Surrogate-model predictions

Q: What does ML-estimated hybrid DFT (HSE06) give for a defect pair of a carbon self-interstitial and platinum at the carbon position in 4H-SiC?
A: The pairing energy (neutral pair from neutral constituents, positive if bound) is 2.58 eV.

Q: What does estimated hybrid DFT (HSE06) give for a defect pair of yttrium at the hafnium position and rhenium at the hafnium position in ferroelectric orthorhombic HfO$_2$?
A: The pairing energy (E$_F$ at midgap, positive if bound) is 0.24 eV.

Task: estimate the ML-hybrid DFT (HSE06) result for a defect pair of potassium at the gallium position and calcium at the gallium position in α-GaN.
Answer: pairing energy (neutral pair from neutral constituents, positive if bound) 0.93 eV

Q: What does surrogate hybrid DFT (HSE06) give for a defect pair of an interstitial nitrogen atom and gallium at a substitutional site in diamond cubic Si (Fd-3m)?
A: The pairing energy (E$_F$ at the VBM, positive if bound) is 0.93 eV.